Estimates, from a fitted model

# ML-estimated thermal conductivity [W m⁻¹ K⁻¹]; ML-estimated heat of formation [eV/atom]
K0.15Li0.85Br | 1.2 -1.86
Rb2Er2Ge3O10 | 2.3 -2.64
LiY0.96Lu0.04F4 | 5.3 -4.06
Mg7Si3S13 | 2.5 -1.40
Se0.04S0.96 | 1.5 -0.02
DySe | 21 -2.08
Er2Yb2Lu2Si6O17.85S3.15 | 3.9 -3.26
Sm0.05La1.95C3.025 | 2.8 -0.34
SiTe3As | 1.0 -0.11
ZrPtSb | 5.0 -0.96
RbLu(WO4)2 (C2/c) | 2.8 -2.69
Ga9Te2 | 10 -0.19
CsSrFeF6 | 1.5 -3.23
Ba0.04Sr0.96O (#225) | 5.3 -3.05
Cd0.41Zn0.59Te | 2.5 -0.55
SrH4TeO6 | 1.2 -1.55